Within ML-r2SCAN meta-GGA, a-Lu0.71P0.29O1.79 (remark: a learned potential made the glass) is found to have a static relative permittivity of 11. a-Ga0.06Ge0.14Si0.73Se0.07 was studied in ML-r2SCAN meta-GGA (remark: a learned potential made the glass), where its static relative permittivity equals 15. a-Nb0.21Te0.64Se0.15 was studied in ML-r2SCAN meta-GGA (remark: a learned potential made the glass), where its static relative permittivity equals 25. Within ML-r2SCAN meta-GGA, amorphous Ge14Sb15As11S60 (remark: a learned potential made the glass) is found to have a static relative permittivity of 10.